All results below come from a machine-learned surrogate that estimates what the named method would give; none is a calculation or measurement. Some random noise has been added.

For the neutral complex binding energy for Zn substituting for Si immediately neighbouring one Nb atom in an interstitial position in SiGe, ordered as zinc blende (the real alloy is random), the ML-estimated HSE06 value is 1.77 eV.
According to ML-estimated r2SCAN+rVV10, the relaxed separation work for the Cr(110)/Zr-ended orthorhombic perovskite-type SrZrO3(101) boundary decorated with 3.0e14 B atoms per square centimetre (remark: this method failed a lab check: a work of adhesion's change between two substrates) equals 1.9 J/m².
We report the ML-estimated r2SCAN bulk-to-interface transfer energy (dopant energy at the best interface site minus that in the semiconductor) for an interstitial Ni atom at the interface that SiGe(001) forms with Sc5Si3 (remark: an idealized interface) as -1.6 eV.
With exchange and correlation described by ML-estimated r2SCAN, the best-site segregation energy for B on the Si sublattice at the boundary between Si(001) and a film of WGe2 (remark: an idealized interface) is -0.56 eV.
Our ML-estimated HSE06 estimate of the pair dissociation energy (energy needed to split the neutral pair into isolated neutral defects) for zinc-blende GaSb with the Cl interstitial sitting right next to a single Ag interstitial is 0.46 eV.
The predicted interface segregation energy (referenced to the dopant inside the semiconductor, negative if the best interface site attracts it) for Zn substituting for Si in the interfacial region of PdGa5 (relaxed from COD 1522867)/Si(001) (remark: an idealized interface), using ML-estimated r2SCAN, is -1.89 eV.
As for a pair of adjacent defects in monolayer WSe2 comprising an adsorbed Au atom and Ca substituting for W (remark: all defects neutral), the binding energy with ML-estimated HSE06 comes out at 1.33 eV.
Within ML-estimated HSE06, the binding energy (neutral pair relative to its separate neutral parts, positive if bound) for a pair of adjacent defects in In0.5Ga0.5As, with In and Ga in alternate (001) planes (the real alloy is mostly random) comprising substitutional Ba on the Ga site and one Sb atom in place of a host As atom comes to 0.2 eV.
Using ML-estimated HSE06, we find that the neutral complex binding energy for Al at an interstitial site next to substitutional As on the S site in zinc-blende ZnS is 4.60 eV.
Turning to Pd(001) on fluorite-type CdF2(111) with C at a coverage of 3/4 ML trapped beneath the film (remark: this method failed a lab check: a work of adhesion's change between two substrates), the ML-estimated r2SCAN+rVV10 film-substrate work of separation (including relaxation, with the impurity remaining on the surface where it is more stable) amounts to about 0.5 J/m².
Property: interface segregation energy (lowest-energy interface site minus semiconductor bulk site); system: the CaSi/SiGe(001) interface with the Cu_i defect (remark: an idealized interface); ML-estimated r2SCAN value: about -0.8 eV.
According to ML-estimated r2SCAN, the dopant segregation energy (best interface site relative to the semiconductor interior, negative if the interface is preferred) for a single Co interstitial at an interface site in the Mo3Si/SiGe(110) stack (remark: an idealized interface) equals about -2.7 eV.
System: Hf at an interstitial site next to Sn at a site normally held by Si in silicon; functional: ML-estimated HSE06; pairing energy (isolated neutral defects minus neutral pair, positive if bound): 0.44 eV.
For the total complex binding energy (summed formation energies of the neutral constituents minus that of the neutral cluster) for a vacancy whose nearest neighbours include one Zn and three Ga in Ge, the ML-estimated HSE06 value is 2.66 eV.
